Predictions of a model fitted to DFT for real and hypothetical materials (not calculations):

tetragonal Ca2SrTi2O7 (space group I4mm); ML-r²SCAN+rVV10; magnetization M 0.000 μB per atom
monoclinic CaScBO4 (space group P21/m); ML-HSE06 hybrid DFT; predicted min. direct gap 5.66 eV
orthorhombic BaNiGe3 (space group Cmcm); ML-r2SCAN meta-GGA; volume-normalised absorption cross-section of a small spherical particle in water over 400–700 nm 15.3 μm²/μm³
cubic platinum(100) grown on hexagonal titanium(10-11); ML-r²SCAN+rVV10; CPD 1.74 eV
Y2Be31Si2 (space group P-6); ML-r2SCAN meta-GGA; volume per atom 9.55 Å³ per atom
orthorhombic NdFe2Al (space group Pmma); ML-r2SCAN meta-GGA; ε2^inter(5 eV) 6.87
tetragonal LuZr7H14S9 (space group I4122); ML-r2SCAN meta-GGA; mean phonon frequency 602 cm^-1
trigonal Ba3Mn4Cd2As4 (space group P-3m1); ML-r2SCAN meta-GGA; magnitude of the spin polarization at the Fermi level 1.2 %
triclinic C6H8O4 (space group P-1); ML-r²SCAN+rVV10; calculated density 1.55 g/cm^3
monoclinic KSc(NH2)4 (space group C2/m); ML-r²SCAN+SOC; linear-in-k valence-band spin-splitting parameter 0.0000 eV Å
tetragonal La3BiS9O3 (space group P-421m), F(S) center, growth conditions most conducive to defect formation; ML-r²SCAN with HSE06 band edges (remark: further charges may be stable); charge-state 0 formation energy (EF at the VB maximum) 1.34 eV
monoclinic TlCo2Cl6 (space group C2); ML-r²SCAN+U+rVV10 shifted to the HSE06 gap; maximum theoretical PV efficiency for a 0.5-micrometer-thick absorber (direct absorption only) 16.6 %